Surrogate-model predictions

Formula  Theory  Remark  Result
Cmcm YSi(111) on P63/mmc Mg(0001)  surrogate r²SCAN+rVV10  -  ideal work of separation (W_sep) 1.42 J/m²
CuZn(110)/AlN(10−10) (wurtzite structure)  surrogate r²SCAN+rVV10  this method failed its lab check  separation work 1.87 J/m²
Al(111)/ZnF2(100) (rutile structure)  surrogate r²SCAN+rVV10  this method has passed no lab check, and failed one on pairs that react  separation work 0.95 J/m²
F-43m ZnSe(100)/Pm-3m KTaO3(100) interface  surrogate r²SCAN+rVV10  -  ideal work of separation (W_sep) 0.77 J/m²
P6_3/mcm Y5Ge3(0001)/P6_3/mmc Nb4AlC3(0001) interface  surrogate r²SCAN+rVV10  -  ideal work of separation (W_sep) 3.31 J/m²
Pm-3m YPd3(111)/Cmcm CrB(021) interface  surrogate r²SCAN+rVV10  -  ideal work of separation (W_sep) 4.33 J/m²
Im-3m Ta(110)/Pnma Ca2Sn(100) interface  surrogate r²SCAN+rVV10  this method failed a lab check: work of separation  ideal work of separation (W_sep) 1.58 J/m²
I4/mcm Ta2Si(101) on I4/mmm K2MgH4(001)  surrogate r²SCAN+rVV10  this method failed a lab check: work of separation  ideal work of separation (W_sep) 0.87 J/m²
I4_1/amd Sn(101)/P4/mmm PdHg(101) interface  surrogate r²SCAN+rVV10  -  ideal work of separation (W_sep) 1.72 J/m²
C2/c ZrMo2O8(20-1)/P-3m1 SrMg2As2(0001) interface  surrogate r²SCAN+rVV10  -  ideal work of separation (W_sep) 1.02 J/m²
Pm-3m Sc3InN(110)/Pmmm KAuO2(010) interface  surrogate r²SCAN+rVV10  this method failed a lab check: work of separation  ideal work of separation (W_sep) 2.69 J/m²
I4_1md TaAs(103)/Ia-3 Dy2O3(110) interface  surrogate r²SCAN+rVV10  this method failed a lab check: work of separation  ideal work of separation (W_sep) 1.13 J/m²
Pm-3m LaMg(100)/Fm-3m LiF(100) interface  surrogate r²SCAN+rVV10  this method failed a lab check: work of separation  ideal work of separation (W_sep) 0.37 J/m²
Pnma NiSi(001)/R-3m RbNdS2(10-11) interface  surrogate r²SCAN+rVV10  this method failed a lab check: work of separation  ideal work of separation (W_sep) 0.85 J/m²
I4_1/amd Zr9S2(101)/Fm-3m Al(111) interface  surrogate r²SCAN+rVV10  -  ideal work of separation (W_sep) 3.08 J/m²
Re(0001) on HfSi(111) (FeB structure)  surrogate r²SCAN+rVV10  this method has passed no lab check, and failed one on pairs that react  separation work 3.88 J/m²
P4/mmm CoPt(101)/P-3m1 La2O3(0001) interface  surrogate r²SCAN+rVV10  this method failed a lab check: work of separation  ideal work of separation (W_sep) 1.08 J/m²
P-6m2 MoP(10-10) on Pm-3m ScAl3(110)  surrogate r²SCAN+rVV10  -  ideal work of separation (W_sep) 2.76 J/m²
Pm-3m ZrRh3(110)/P4_2/mnm Ti2N(110) interface  surrogate r²SCAN+rVV10  -  ideal work of separation (W_sep) 5.41 J/m²
P4_2/mnm V8N(100)/Pa-3 PdAs2(100) interface  surrogate r²SCAN+rVV10  -  ideal work of separation (W_sep) 3.65 J/m²
La(111)/Ti2N(111) (anti-rutile structure)  surrogate r²SCAN+rVV10  this method has passed no lab check, and failed one on pairs that react  separation work 2.24 J/m²
Im-3m K(110) on I4/mmm Hf3Te2(001)  surrogate r²SCAN+rVV10  -  ideal work of separation (W_sep) 0.56 J/m²
P2_13 RhSi(110)/Pbcn W2C(010) interface  surrogate r²SCAN+rVV10  -  ideal work of separation (W_sep) 4.01 J/m²
P-62m CaAgAs(10-10)/Fd-3m Gd2Sn2O7(110) interface  surrogate r²SCAN+rVV10  -  ideal work of separation (W_sep) 1.15 J/m²